{"compound": "(10-11)-oriented hexagonal SrHgAl4 surface", "space_group": "P-6m2", "method": "ML-r2SCAN", "workfunction [eV]": 3.7}
{"compound": "Pt(001)–Li3PO4(110) interface", "method": "ML-r2SCAN+rVV10 with HSE06 band edges", "ΦBn [eV]": 5.2}
{"compound": "bilayer RaI2", "method": "ML-r2SCAN+rVV10", "remark": "this method failed a lab check", "work of adhesion [J/m^2]": 0.23}
{"compound": "monoclinic SiAg2HgTe3As4S7", "space_group": "P21/c", "method": "ML-r2SCAN", "predicted bandgap energy [eV]": 1.2}
{"compound": "Co(0001)–TaN-terminated Ta2N(−12−11) interface", "method": "ML-r2SCAN+rVV10", "remark": "this method failed a lab check", "interfacial work of separation [J/m^2]": 4.2}
{"compound": "interface between crystalline V3ScN4 and amorphous ZrO2, with 2 interfacial O atoms per nm²", "method": "ML-r2SCAN", "remark": "a learned potential made the glass; this method failed a lab check", "effective workfunction Φ_eff [eV]": 4.2}
{"compound": "amorphous Te0.45Mg0.37Al0.18O1.384N0.104", "method": "an ML model of a learned potential", "ρ [g/cm³]": 4.1}
{"compound": "YMg3Cu2", "space_group": "P63/mmc", "system": "(20-21) surface", "method": "ML-r2SCAN", "workfunction [eV]": 3.5}
{"compound": "(103)-oriented tetragonal CeIr2Si2 surface", "space_group": "I4/mmm", "method": "ML-r2SCAN", "workfunction [eV]": 3.9}
{"compound": "Cu3SbS3", "space_group": "Pnma", "system": "S vacancy, in the growth that favours it most", "method": "ML-r2SCAN with HSE06 band edges", "remark": "further charges may be stable", "E_form (EF at midgap) [eV]": 1.6}
{"compound": "triclinic Cu4TiO4", "space_group": "P1", "method": "ML-r2SCAN", "high-frequency dielectric constant": 7.5}
{"compound": "(113)-oriented orthorhombic Pd4ZnB surface", "space_group": "Amm2", "method": "ML-r2SCAN", "surface energy γ [J/m^2]": 1.5}
{"compound": "monoclinic Hf3TiPt4", "space_group": "Pm", "method": "ML-r2SCAN", "bulk modulus [GPa]": 185}
{"compound": "tetragonal MgCdGe2As4", "space_group": "I-4", "method": "ML-r2SCAN", "ε∞ (r2SCAN)": 12}
{"compound": "(0001)-oriented trigonal AgV4S8 surface", "space_group": "P3m1", "method": "an ML model of the study of adsorption in HSE06+D4 (starting from r2SCAN's structures)", "ΔE_Cl* (HSE06+D4) [eV]": 0.4}
{"compound": "rhombohedral Ni3Sn2S2", "space_group": "R-3m", "method": "ML-r2SCAN+rVV10", "predicted bandgap energy [eV]": 0.0}
{"compound": "monoclinic Mg2Au6Ru", "space_group": "C2/m", "method": "ML-r2SCAN", "predicted bandgap energy [eV]": 0.0}
{"compound": "WC(11-20)/ZnIn2Te4(100) interface", "method": "ML-r2SCAN+rVV10 with HSE06 band edges", "remark": "this method failed a lab check", "ΦBn [eV]": 0.9}
{"compound": "cubic Zr3SiO8", "space_group": "P-43m", "method": "ML-r2SCAN", "static k value": 19}
{"compound": "Li4ScPd3", "space_group": "P4mm", "method": "ML-r2SCAN", "shear modulus G [GPa]": 23}
{"compound": "tetragonal Ba2CaTeO6", "space_group": "I4/m", "method": "ML-r2SCAN", "remark": "without LO-TO splitting", "highest optical phonon frequency at Γ [cm⁻¹]": 744}
{"compound": "monoclinic CsAlAs2S6", "space_group": "C2", "method": "ML-r2SCAN+rVV10", "heat of formation [eV atom⁻¹]": -0.7}
{"compound": "Si1−xGex (x = 0.40625)/Si1−xGex (x = 0.25), (001) orientation, at the in-plane lattice constant of Si0.5Ge0.5", "method": "ML-HSE06+SOC", "remark": "this method failed a lab check", "valence band offset ΔEv (positive if lower in the second layer) [eV]": 0.1}
{"compound": "amorphous Sr44Hf43La13 oxide", "method": "ML-r2SCAN+rVV10", "remark": "a learned potential made the glass", "ρ [g/cm³]": 6.6}